ML-r2SCAN+rVV10 predicts that Sr2Cu6As6Au (C2/m) has a real relative permittivity (n² − k²) at 633 nm of 3. ML-r²SCAN gives HfRuCoAl (I-4m2) a real relative permittivity (n² − k²) at 633 nm of 5. ML-r²SCAN predicts that VRuPdCu (P4mm) has a real relative permittivity (n² − k²) at 633 nm of -3. ML-r²SCAN gives Sr2RhCu (Amm2) a real relative permittivity (n² − k²) at 633 nm of 0.